{"formula": "a-Lu0.51Hf0.49O1.08N0.44", "xc": "ML-r2SCAN with HSE06's shift", "remark": "a learned potential made the glass; this method failed a lab check", "refractive index at a wavelength of 633 nm": 2.24}
{"formula": "a-Ta2O5-MgO (molar ratio 85.2:14.8)", "xc": "ML-r2SCAN with HSE06's shift", "remark": "a learned potential made the glass; this method failed a lab check", "refractive index at a wavelength of 633 nm": 2.09}
{"formula": "amorphous In73Al15Si12 oxide", "xc": "ML-r2SCAN with HSE06's shift", "remark": "a learned potential made the glass; this method failed a lab check", "refractive index at a wavelength of 633 nm": 1.97}
{"formula": "amorphous Mg28P29Ca25Ni18 oxide", "xc": "ML-r2SCAN with HSE06's shift", "remark": "a learned potential made the glass; this method failed a lab check", "refractive index at a wavelength of 633 nm": 1.69}
{"formula": "a-HfO2-In2O3 (molar ratio 75.8:24.2)", "xc": "ML-r2SCAN with HSE06's shift", "remark": "a learned potential made the glass; this method failed a lab check", "refractive index at a wavelength of 633 nm": 2.07}
{"formula": "a-H46Y25Si17O12 (2.289 g/cm3)", "xc": "ML-r2SCAN with HSE06's shift", "remark": "a learned potential made the glass; this method failed a lab check", "refractive index at a wavelength of 633 nm": 2.65}
{"formula": "a-Si0.51Bi0.49O1.17N0.39", "xc": "ML-r2SCAN with HSE06's shift", "remark": "a learned potential made the glass; this method failed a lab check", "refractive index at a wavelength of 633 nm": 2.11}
{"formula": "amorphous Si60Al40 oxynitride with 34% N", "xc": "ML-r2SCAN with HSE06's shift", "remark": "a learned potential made the glass; this method failed a lab check", "refractive index at a wavelength of 633 nm": 1.74}